Surrogate-model predictions

According to ML-HSE06, a nearest-neighbor pair of Ta on the Al site and Al at a N site in wurtzite AlN has a charge-conserving binding energy for Al_N(-2) + Ta_Al(0) → Al_N–Ta_Al(-2) of 2.03 eV. At the ML-predicted HSE06 level, Sc on Ga's site next to Se on N's site in wurtzite GaN shows an equilibrium binding energy at mid-gap of -0.03 eV. At the ML-predicted HSE06 level, the O vacancy paired with interstitial Ni in wurtzite BeO in P63mc shows an equilibrium binding energy at mid-gap of 2.03 eV. According to surrogate HSE06, a complex of Be replacing a Hf atom and a Ti atom occupying a Hf site in polar orthorhombic HfO2 has a binding energy of the neutral pair of 0.55 eV.